Cd<sub>2</sub>MgS<sub>4</sub>Zn in No. 121 by ML-r²SCAN => formation energy per atom -1.05 eV/atom